Estimates for ideal, clean interfaces

estimated r²SCAN+rVV10 run on MoC (10-10) [P-6m2] on a PdSi (111) [Pnma] substrate finished: ideal work of separation = 3.25 J m⁻²
estimated r²SCAN+rVV10 run on TaP (001) [I4₁md] on a BaTiF₆ (01-12) [R-3m] substrate (remark: this method failed a lab check: work of separation) finished: ideal work of separation = 1.33 J m⁻²